Output of a DFT surrogate for possibly hypothetical materials (not calculations):

[ML-HSE06] ZnTlGdO4 (space group Cmcm), (010) surface, from the bulk band edges: ionization energy = 7.4 eV
[ML-r²SCAN] ZnPdF6 (space group R-3), (01-12) surface, from the bulk band edges: ionization energy = 9.9 eV
[ML-HSE06] Cs2NbF6 (space group P-3m1), (0001) surface, from the bulk band edges: ionization energy = 3.8 eV
[ML-r²SCAN] CsNd2CuS4 (space group Cmcm), (1 3 0) face, from the bulk band edges (remark: 4f levels left out): ionization energy = 4.1 eV
[ML-r²SCAN] STO (SrTiO3) (space group Pnma), (1 0 0) face, from the bulk band edges: ionization energy = 6.5 eV
[ML-r²SCAN] Cd2Ir(OH)8 (space group P21/c), (010) surface, from the bulk band edges: ionization energy = 4.7 eV
[ML-r²SCAN+U] Cs2Co(SO4)2·6H2O (space group P21/c), (010) surface, from the bulk band edges: ionization energy = 5.8 eV
[ML-HSE06] Fe5V4O15 (space group C2/c), (3 1 0) face, from the bulk band edges: ionization energy = 6.1 eV
[ML-r²SCAN+rVV10] CaLaAgHgO4 (space group P-1), (102) surface, from the bulk band edges: ionization energy = 5.1 eV
[ML-r²SCAN+U] CrV5O12 (space group C2), (2 2 1) face, from the bulk band edges: ionization energy = 6.1 eV
[ML-HSE06] C8H7YO9 (space group P-1), (0 1 1) face, from the bulk band edges: ionization energy = 7.6 eV
[ML-r²SCAN+rVV10] Ag2PbMgS4 (space group I-4), (1 0 0) face, from the bulk band edges: ionization energy = 6.2 eV